La5TaCr2 (P4_2/mcm, No. 132) by ML-r²SCAN → ΔE_f 0.21 eV per atom
(110) ordered Ba1.5Sr1.5BiI3 surface (I4_132, No. 214) by ML-r²SCAN → specific surface energy 0.27 J/m²
Nb3Pt (Pm-3n, No. 223) by ML-r²SCAN → incompressibility 219 GPa
(011) CH6O8P2Pu surface (P2_1/c, No. 14) by ML-RPBE → RPBE adsorption energy of H -0.34 eV
Ra2PtSnO2 (P4/nmm), (101) surface by ML-r²SCAN → work function φ 2.48 eV
(100) C14H20MoCuN4O12 surface (P-1, No. 2), from the bulk band edges by ML-HSE06 → valence band maximum below the vacuum level 6.87 eV
melt-quenched amorphous Ti0.58Y0.3Zr0.12 by ML-r²SCAN (remark: a learned potential made the glass; the modulus is about 15% above a fully relaxed glass's) → elastic modulus 56 GPa
InSb(110)/Cs2O(0001) interface by ML-r²SCAN+rVV10 (remark: this method failed a lab check) → ideal work of separation 0.34 J/m²
Y12Sc2In6As9P3 (P63/mcm) by ML-r²SCAN+rVV10 → modulus of rigidity 50 GPa
Tc3Al2Si4 (C2, No. 5) by ML-r²SCAN → ΔE_f -0.56 eV per atom
diamond(001) covered by ZrNi3 by ML-r²SCAN with HSE06 band edges (remark: this method failed a lab check) → Schottky barrier Φ_n 4.30 eV
rhodium in aluminum at 650 K by ML-r²SCAN → ΔG_seg at grain boundaries -0.51 eV